Surrogate-model predictions

cubic LaZn(110)/anti-ThCr2Si2-type Gd2BiO2(001) by ML-predicted r²SCAN+rVV10 → work of separation 2.15 J/m^2
film of Ca(001) on orthorhombic perovskite-type NaTaO3(001) by ML-predicted r²SCAN+rVV10 (remark: this method failed a lab check: a work of adhesion's change between two substrates) → work of separation 1.43 J/m^2